Values estimated by a neural network (not simulated directly):

Calculations on O vacancy (V_O) diffusion in Ac₂ZnCoO₆ (space group R3̄) (ion charge: -2, path: the easiest) with ML-r2SCAN+U on a learned potential's paths yield an Em of 0.7 eV. With ML-r2SCAN+U, we obtain for HfCuF₆ (space group P1̄) a bulk modulus K of 20 GPa. With ML-r²SCAN, we obtain for Cd₄Be₃Po₃O₁₂S (space group P4̄3n) a hole effective mass mh* of 9 m_e. Calculations on BaNiSi₂O₆ (space group C2/c) with ML-r2SCAN+U and HSE06 yield a high-frequency dielectric constant of 3.1. With ML-r²SCAN, we obtain for an YMg gate electrode on amorphous HfSiO₄ (remark: a learned potential made the glass; this method failed a lab check) a Φm,eff of 3.7 eV. With ML-r2SCAN+rVV10, we obtain for an Ag₃NbS₄(100) slab (space group P4̄3m) an IP of 4.6 eV. Calculations on glassy Se₀.₃₉Te₀.₃₆Ta₀.₂₅ with ML-r2SCAN+rVV10 (remark: a learned potential made the glass) yield a Young's modulus of 28 GPa. Calculations on a Zr substitutional on Y in YBO₂Se (space group Cmc2₁) (in the growth environment that most promotes this defect) with ML-r2SCAN with HSE06 band edges (remark: further charges may be stable) yield an E_form (EF at midgap) of 0.9 eV. With ML-r2SCAN+rVV10, we obtain for tantalum oxydichloride (space group C2/m) a hole effective mass mh* of 9 m_e. Calculations on the dilute limit of Cu doping in elemental phosphorus (space group R3̄m) with ML-r2SCAN+rVV10 yield a solution enthalpy referenced to the pure solute element of 0.9 eV. Calculations on La₇Hf₈V₂N₁₀ (space group C2/m) with ML-r²SCAN yield a shear elastic modulus of 76 GPa. With ML-r²SCAN, we obtain for an amorphous SiO₂/HfO₂ stack with an oxide layer whose cations are 50% beryllium and 50% praseodymium (remark: a learned potential made the glass; this method failed a lab check; the HfO2 is largely crystalline) a threshold voltage shift ΔVth of -0.33 V. With ML-r2SCAN+rVV10, we obtain for Be(0001) deposited on PtCoO₂(011̄2) (remark: this method failed a lab check) a work of separation of 2.8 J/m². With ML-r²SCAN, we obtain for TiBe16Ge15As32 (space group P-4) a shear elastic modulus of 56 GPa. With ML-r2SCAN+rVV10, we obtain for Al4CrP2Se6O6 (space group P21/c) (remark: without LO-TO splitting) a highest Γ-point phonon frequency of 1065 1/cm. Calculations on an Al vacancy in Sr₂GaAlTe₅ (space group Cmc2₁) (in the growth environment that most promotes this defect) with ML-r2SCAN+rVV10 with HSE06 band edges (remark: further charges may be stable) yield an E_form (EF at midgap) of 1.1 eV.